Properties predicted by machine learning for known or invented materials (not simulated directly).

* (110) tetragonal ScAl<sub>14</sub>P<sub>11</sub>O<sub>50</sub> surface [No. 141], from the bulk band edges: ML-DFT-HSE06 valence band maximum below the vacuum level 9.31 eV
* trigonal TlGdMo<sub>2</sub>O<sub>8</sub> [No. 164]: ML-DFT-r2SCAN CBM effective mass 1.55 mₑ
* a-Si<sub>0.54</sub>Ti<sub>0.29</sub>Y<sub>0.17</sub>O<sub>x</sub>N<sub>y</sub> (N/(N+O) = 0.36): an ML model of a learned potential mass per unit volume 3.59 g/cc
* Ir3Ti on amorphous HfO2 with 2 O/nm² between them: ML-DFT-r2SCAN (remark: a learned potential made the glass; this method failed a lab check) effective work function 4.68 eV
* (21-31) hexagonal NbGaAu<sub>10</sub> surface [No. 189]: ML-DFT-r2SCAN electron work function 4.90 eV
* orthorhombic ordered Ba<sub>0.75</sub>Ca<sub>0.25</sub>Te [No. 65]: ML-r2SCAN and r2SCAN+rVV10 static ε<sub>r</sub> 12.0
* I41/amd Mo2N(001) on R-3m RbTbS2(0001): ML-r2SCAN+rVV10 (remark: this method failed a lab check) ideal work of separation (W<sub>sep</sub>) 0.27 J m-2
* P63/mmc Nb4AlC3(0001) on I-42d CuAlS2(101): ML-r2SCAN+rVV10 (remark: this method failed a lab check) ideal work of separation (W<sub>sep</sub>) 2.31 J m-2
* a-Si<sub>0.85</sub>B<sub>0.15</sub>O<sub>x</sub>N<sub>y</sub> (N/(N+O) = 0.24): ML-r2SCAN+rVV10 (remark: a learned potential made the glass) energy of formation -2.37 eV atom⁻¹
* a-B<sub>30</sub>Fe<sub>61</sub>Zr<sub>9</sub>: ML-DFT-r2SCAN (remark: a learned potential made the glass) energy of formation -0.07 eV atom⁻¹
* amorphous Zn42Mg30Zr19B9 oxide: ML-r2SCAN+rVV10 (remark: a learned potential made the glass) tensile modulus 107 GPa
* monoclinic Pt<sub>2</sub>MnO<sub>4</sub> [No. 10]: ML-DFT-HSE06 estimated bandgap energy 0.22 eV
* Ca2MgTi2O7 [I-42d]: ML-DFT-r2SCAN static ε<sub>r</sub> 65.0
* monoclinic Rb<sub>16</sub>Sr<sub>3</sub>Cu<sub>2</sub>W<sub>7</sub>O<sub>33</sub> [No. 3]: ML-DFT-r2SCAN CBM effective mass 1.57 mₑ
* amorphous Ta77Te23 oxide: ML-r2SCAN+rVV10 (remark: a learned potential made the glass) energy of formation -2.62 eV atom⁻¹
* La2AlWN5 [Cc]: ML-DFT-r2SCAN high-frequency relative permittivity 6.88
* orthorhombic SiO<sub>2</sub> [No. 20], substitutional N on the O site (N<sub>O</sub>): ML-DFT-HSE06 (remark: further charges may be stable) (0/−1) acceptor level above the valence band 3.69 eV
* orthorhombic K<sub>3</sub>HF<sub>2</sub> [No. 71]: ML-DFT-r2SCAN hole eff. mass 3.04 mₑ
* a-Ge<sub>51</sub>S<sub>20</sub>Se<sub>29</sub>: ML-r2SCAN+rVV10 (remark: a learned potential made the glass) density (d) 4.36 g/cc
* SrZrO<sub>3</sub>/BiYO<sub>3</sub> heterojunction, coherently strained to (001)-oriented Ba<sub>0.5</sub>Pb<sub>0.5</sub>HfO<sub>3</sub>: an ML model of a dielectric-dependent hybrid + SOC (remark: this method failed a lab check) valence band lineup (SrZrO<sub>3</sub> measured from BiYO<sub>3</sub>) -1.41 eV
* rock salt-type MgO(001)–Bi(0001) interface: ML-r2SCAN+rVV10 (remark: this method failed a lab check) separation work 0.31 J m-2
* AgCrP2Se6 [C2], (001) surface: ML-r2SCAN+rVV10 valence band maximum below the vacuum level 5.40 eV
* Cd<sub>0.1875</sub>Mg<sub>0.8125</sub>S<sub>0.6875</sub>Te<sub>0.3125</sub>/Mg<sub>0.5625</sub>Hg<sub>0.4375</sub>Se heterojunction, coherently strained to (001)-oriented Cd<sub>0.375</sub>Mg<sub>0.625</sub>Se: ML-HSE06 + SOC (remark: this method failed a lab check) conduction band lineup (Hg<sub>0.4375</sub>Mg<sub>0.5625</sub>Se measured from Cd<sub>0.1875</sub>Mg<sub>0.8125</sub>S<sub>0.6875</sub>Te<sub>0.3125</sub>) -1.10 eV
* ScCu<sub>2</sub>Ga/InP(100) Schottky junction: ML-DFT-r2SCAN specific interfacial energy -0.28 J m-2